Machine-learning estimates, not calculations

{"compound": "baddeleyite-type hafnium(IV) oxide", "system": "pair made of Ba replacing Hf and interstitial Fe (Ba_Hf–Fe_i)", "method": "ML-DFT-HSE06", "remark": "shallow levels aren't counted", "(+/0) charge transition level above the VBM [eV]": 2.42}
{"compound": "α-quartz germanium(IV) oxide", "space_group": "P3121", "system": "pair made of Nb replacing Ge and an O monovacancy (Nb_Ge–V_O)", "method": "ML-DFT-HSE06", "remark": "shallow levels aren't counted", "(+/0) charge transition level above the VBM [eV]": 4.07}
{"compound": "monoclinic ZrO2", "space_group": "P21/c", "system": "N on O's site next to W on Zr's site", "method": "estimated DFT-HSE06", "remark": "shallow levels aren't counted", "(-/2-) charge transition level above the VBM [eV]": 5.07}
{"compound": "4H-carborundum", "system": "pair made of a C-on-Si antisite and Sb replacing C (C_Si–Sb_C)", "method": "estimated DFT-HSE06", "remark": "shallow levels aren't counted", "(+/0) charge transition level above the VBM [eV]": 2.98}
{"compound": "hexagonal La2O3", "space_group": "P-3m1", "system": "Br on O's site next to a vacancy of O", "method": "ML-estimated DFT-HSE06", "remark": "shallow levels aren't counted", "(5+/3+) charge transition level above the VBM [eV]": 0.24}
{"compound": "zircon-type ZrSiO4", "system": "pair made of Cd replacing Si and N replacing O (Cd_Si–N_O)", "method": "ML-predicted DFT-HSE06", "remark": "shallow levels aren't counted", "(3+/2+) charge transition level above the VBM [eV]": 1.33}
{"compound": "HfZrO4", "space_group": "Pc", "system": "Ge on Zr's site next to a vacancy of O, an ordered alloy", "method": "ML-estimated DFT-HSE06", "remark": "shallow levels aren't counted", "(2+/0) charge transition level above the VBM [eV]": 3.42}
{"compound": "CuAu-I ordered In0.5Ga0.5As", "system": "pair made of Mg replacing Ga and an In monovacancy (Mg_Ga–V_In), chemically ordered alloy", "method": "ML-estimated DFT-HSE06", "remark": "shallow levels aren't counted", "(0/2-) charge transition level above the VBM [eV]": 0.5}
{"compound": "zircon-type hafnium(IV) silicate", "system": "pair made of Be replacing Si and an O-on-Si antisite (Be_Si–O_Si)", "method": "ML-predicted DFT-HSE06", "remark": "shallow levels aren't counted", "acceptor ionization energy (0/-) [eV]": 2}
{"compound": "β-trisilicon tetranitride", "system": "pair made of Be replacing Si and O replacing N (Be_Si–O_N)", "method": "estimated DFT-HSE06", "remark": "shallow levels aren't counted", "(-/3-) charge transition level above the VBM [eV]": 5.64}
{"compound": "quartz (silicon(IV) oxide)", "space_group": "P3221", "system": "pair made of Cd replacing Si and interstitial K (Cd_Si–K_i)", "method": "ML-estimated DFT-HSE06", "remark": "shallow levels aren't counted", "(+/0) charge transition level above the VBM [eV]": 1.11}
{"compound": "beta-gallium sesquioxide", "space_group": "C2/m", "system": "pair made of Zn replacing Ga and interstitial N (Zn_Ga–N_i)", "method": "surrogate DFT-HSE06", "remark": "shallow levels aren't counted", "(+/0) charge transition level above the VBM [eV]": 1.9}
{"compound": "wurtzite gallium mononitride", "space_group": "P63mc", "system": "pair made of C replacing Ga and Sr replacing Ga (C_Ga–Sr_Ga)", "method": "ML-estimated DFT-HSE06", "remark": "shallow levels aren't counted", "(2+/+) charge transition level above the VBM [eV]": 0.06}
{"compound": "zincblende gallium monoarsenide", "system": "pair made of C replacing As and a Ga-on-As antisite (C_As–Ga_As)", "method": "estimated DFT-HSE06", "remark": "shallow levels aren't counted", "acceptor ionization energy (0/-) [eV]": 0.44}
{"compound": "InGaZnO4", "space_group": "P2/m", "system": "Ba on In's site next to Ga on Zn's site, an ordered alloy", "method": "surrogate DFT-HSE06", "remark": "shallow levels aren't counted", "(+/0) charge transition level above the VBM [eV]": 0.48}
{"compound": "2H-tungsten(IV) selenide", "space_group": "P63/mmc", "system": "pair made of C replacing Se and a W-on-Se antisite (C_Se–W_Se)", "method": "estimated DFT-HSE06", "remark": "shallow levels aren't counted", "(-/2-) charge transition level above the VBM [eV]": 1.24}
{"compound": "diamond cubic elemental silicon", "space_group": "Fd-3m", "system": "pair made of interstitial Co and the Si self-interstitial (Co_i–Si_i)", "method": "surrogate DFT-HSE06", "remark": "shallow levels aren't counted", "acceptor ionization energy (0/-) [eV]": 0.95}
{"compound": "C", "space_group": "Fd-3m", "system": "Al on C's site next to interstitial Ni", "method": "surrogate DFT-HSE06", "remark": "shallow levels aren't counted", "(+/0) charge transition level above the VBM [eV]": 0.92}
{"compound": "alpha-SnO", "space_group": "P4/nmm", "system": "Mo on Sn's site next to Ti on Sn's site", "method": "surrogate DFT-HSE06", "remark": "shallow levels aren't counted", "(+/0) charge transition level above the VBM [eV]": 0.53}
{"compound": "zinc-blende GaP", "space_group": "F-43m", "system": "Ti on Ga's site next to interstitial Cu", "method": "ML-DFT-HSE06", "remark": "shallow levels aren't counted", "(+/0) charge transition level above the VBM [eV]": 1.36}
{"compound": "alpha-aluminum(III) oxide", "system": "pair made of an Al monovacancy and interstitial Cu (V_Al–Cu_i)", "method": "surrogate DFT-HSE06", "remark": "shallow levels aren't counted", "(-/2-) charge transition level above the VBM [eV]": 4.08}
{"compound": "fluorite calcium difluoride", "system": "pair made of I replacing F and interstitial O (I_F–O_i)", "method": "ML-DFT-HSE06", "remark": "shallow levels aren't counted", "acceptor ionization energy (0/-) [eV]": 4.72}
{"compound": "red copper oxide", "space_group": "Pn-3m", "system": "pair made of Si replacing Cu and Zn replacing Cu (Si_Cu–Zn_Cu)", "method": "surrogate DFT-HSE06", "remark": "shallow levels aren't counted", "(2+/+) charge transition level above the VBM [eV]": 0.94}
{"compound": "tungstenite (tungsten(IV) sulfide)", "space_group": "P63/mmc", "system": "pair made of interstitial N and interstitial Ni (N_i–Ni_i)", "method": "ML-predicted DFT-HSE06", "remark": "shallow levels aren't counted", "acceptor ionization energy (0/-) [eV]": 1.07}
{"compound": "bixbyite diindium trioxide", "space_group": "Ia-3", "system": "pair made of Na replacing In and P replacing O (Na_In–P_O)", "method": "estimated DFT-HSE06", "remark": "shallow levels aren't counted", "(3+/+) charge transition level above the VBM [eV]": 1.86}
{"compound": "anatase (titanium(IV) oxide)", "system": "pair made of Se replacing O and a Ti monovacancy (Se_O–V_Ti)", "method": "ML-predicted DFT-HSE06", "remark": "shallow levels aren't counted", "(4+/2+) charge transition level above the VBM [eV]": 1.88}
{"compound": "h-boron nitride", "space_group": "P63/mmc", "system": "pair made of Ti replacing B and interstitial Be (Ti_B–Be_i)", "method": "estimated DFT-HSE06", "remark": "shallow levels aren't counted", "acceptor ionization energy (0/-) [eV]": 4.66}
{"compound": "wurtzite aluminium nitride", "system": "pair made of K replacing Al and Si replacing Al (K_Al–Si_Al)", "method": "surrogate DFT-HSE06", "remark": "shallow levels aren't counted", "(2+/+) charge transition level above the VBM [eV]": 0.28}